A fitted model's guesses for possibly hypothetical materials (not simulated directly):

We ran ML-r2SCAN+rVV10 on Sr2CaSb2 (P-3m1) (at 300 K) and found that its median MFP of heat-carrying phonons is 16 nm.
When Li2CaP4O12 (P4/nbm) (at 300 K) is calculated with ML-r2SCAN, the median MFP of heat-carrying phonons is 16 nm.
When SnBe2As2 (P-3m1) (at 300 K) is calculated with ML-r2SCAN, the median MFP of heat-carrying phonons is 22 nm.
When CuSiGeAsSe<sub>6</sub> (Cm) (300 K) is calculated with ML-r2SCAN+rVV10, the median MFP of heat-carrying phonons is 17 nm.
When Zn<sub>2</sub>SrSbP (R-3c) (300 K) is calculated with ML-r2SCAN, the median MFP of heat-carrying phonons is 20 nm.
When Au<sub>2</sub>SeS (I4<sub>1</sub>22) (300 K) is calculated with ML-r2SCAN+rVV10, the median MFP of heat-carrying phonons is 50 nm.
When YCO<sub>3</sub> (C2/c) (300 K) is calculated with ML-r2SCAN, the median MFP of heat-carrying phonons is 28 nm.
We ran ML-r2SCAN+U on ZnMnF4 (P21/c) (at 300 K) and found that its median MFP of heat-carrying phonons is 12 nm.
We ran ML-r2SCAN on AgVSbO6 (C2/c) (at 300 K) and found that its median MFP of heat-carrying phonons is 27 nm.
We ran ML-r2SCAN on Zn<sub>4</sub>Se<sub>3</sub>S (P-43m) (300 K) and found that its median MFP of heat-carrying phonons is 229 nm.
We ran ML-r2SCAN+U on CdSrF4 (P21/c) (at 300 K) and found that its median MFP of heat-carrying phonons is 8 nm.
We ran ML-r2SCAN+rVV10 on Sr2Mn3Si3Te2Se8 (P21) (at 300 K) and found that its median MFP of heat-carrying phonons is 13 nm.